Surrogate-model predictions

Task: estimate the surrogate r2SCAN+rVV10 result for sodium selenide (111) [Fm-3m] covered by iridium oxide (110) [P4₂/mnm] (remark: this method failed a lab check: work of separation).
Answer: interface separation energy 1.09 J m⁻²

Q: What does surrogate r2SCAN+rVV10 give for Cu₂HgSiTe₄(001) [I-42m] covered by Co₂FeAl(100) [Fm-3m] (remark: this method failed a lab check: work of separation)?
A: The interface separation energy is 2.37 J m⁻².

Q: What does surrogate r2SCAN+rVV10 give for calcium selenide (100) [Fm-3m] covered by KInTe₂(110) [I4/mcm]?
A: The interface separation energy is 0.34 J m⁻².

Task: estimate the surrogate r2SCAN+rVV10 result for cadmium(0001)/lithium oxide (111) (remark: this method failed a lab check: a work of adhesion's change between two substrates).
Answer: work of interfacial separation per unit area 0.46 J m⁻²

Task: estimate the surrogate r2SCAN+rVV10 result for magnesium fluoride (101) [P4₂/mnm] covered by terbium(10-10) [P6₃/mmc] (remark: this method failed a lab check: work of separation).
Answer: interface separation energy 0.79 J m⁻²

Q: What does surrogate r2SCAN+rVV10 give for Cmcm TaB(010) on Pmc21 AlInN2(010) [wurtzite (10-10)] (remark: this method failed a lab check: work of separation)?
A: The interface separation energy is 3.67 J m⁻².

Task: estimate the surrogate r2SCAN+rVV10 result for MgO₂H₂(0001) [P-3m1] covered by ytterbium disilicide (11-20) [P6/mmm] (remark: this method failed a lab check: work of separation).
Answer: interface separation energy 0.62 J m⁻²

Task: estimate the surrogate r2SCAN+rVV10 result for Rh(001) on NbSi2(11−21) (C40 structure) (remark: this method has passed no lab check, and failed one on pairs that react).
Answer: work of interfacial separation per unit area 5.11 J m⁻²

Q: What does surrogate r2SCAN+rVV10 give for KTbS₂(0001) [R-3m] covered by PdCoO₂(0001) [R-3m] (remark: this method failed a lab check: work of separation)?
A: The interface separation energy is 0.9 J m⁻².

Task: estimate the surrogate r2SCAN+rVV10 result for LiAlSi(110) [F-43m] covered by RbO(011) [Immm].
Answer: interface separation energy 0.27 J m⁻²

Q: What does surrogate r2SCAN+rVV10 give for silver aluminate (10-10) [P6₃/mmc] covered by RbHoS₂(10-14) [R-3m]?
A: The interface separation energy is 0.71 J m⁻².

Q: What does surrogate r2SCAN+rVV10 give for R-3m SrSn2As2(0001) on Im-3m K(111)?
A: The interface separation energy is 0.65 J m⁻².

Task: estimate the surrogate r2SCAN+rVV10 result for tantalum oxynitride (100) [P2₁/c] covered by lanthanum(100) [Fm-3m] (remark: this method failed a lab check: work of separation).
Answer: interface separation energy 2.62 J m⁻²

Q: What does surrogate r2SCAN+rVV10 give for AlInN₂(010) [Pmc2₁] [wurtzite (10-10)] covered by Sc₃InN(110) [Pm-3m] (remark: this method failed a lab check: work of separation)?
A: The interface separation energy is 2.62 J m⁻².

Q: What does surrogate r2SCAN+rVV10 give for Fm-3m YH2(111) on I4/mmm In(101)?
A: The interface separation energy is 1.28 J m⁻².

Q: What does surrogate r2SCAN+rVV10 give for V₃Ge(100) [Pm-3n] covered by ruthenium diboride (001) [Pmmn]?
A: The interface separation energy is 5.27 J m⁻².

Task: estimate the surrogate r2SCAN+rVV10 result for rhodium(100) [Fm-3m] covered by dizirconium silicide (001) [I4/mcm].
Answer: interface separation energy 5.42 J m⁻²

Q: What does surrogate r2SCAN+rVV10 give for P63/mmc TiSe(10-10) on Fm-3m Na2Se(110) (remark: this method failed a lab check: work of separation)?
A: The interface separation energy is 0.73 J m⁻².

Task: estimate the surrogate r2SCAN+rVV10 result for copper gallium sulfide (110) [I-42d] covered by MgPd(111) [Pm-3m] (remark: this method failed a lab check: work of separation).
Answer: interface separation energy 1.57 J m⁻²

Task: estimate the surrogate r2SCAN+rVV10 result for rubidium fluoride (100) [Fm-3m] covered by NdSF(001) [P4/nmm].
Answer: interface separation energy 0.45 J m⁻²

Q: What does surrogate r2SCAN+rVV10 give for Ca₃VN₃(010) [Cmcm] covered by aluminum phosphate (0001) [P3₁21]?
A: The interface separation energy is 2.45 J m⁻².

Q: What does surrogate r2SCAN+rVV10 give for Y₆WO₁₂(01-12) [R-3] covered by nickel monosilicide (001) [Pnma] (remark: this method failed a lab check: work of separation)?
A: The interface separation energy is 1.98 J m⁻².

Q: What does surrogate r2SCAN+rVV10 give for LaOS(110) [Cmce] covered by NiMnSb(110) [F-43m] (remark: this method failed a lab check: work of separation)?
A: The interface separation energy is 1.29 J m⁻².

Task: estimate the surrogate r2SCAN+rVV10 result for NbRu(101) [P4/mmm] covered by tantalum diboride (10-11) [P6/mmm].
Answer: interface separation energy 4.05 J m⁻²